These calculated values have been blurred a little, so none is exact

compound  system  functional  binding energy (positive if they attract) (Y_Hf(0) + Li_i(+1) → Y_Hf–Li_i(+1)) [eV]
m-HfO2  single Y atom replacing Hf directly beside one Li atom in an interstitial position  approximate HSE06  0.27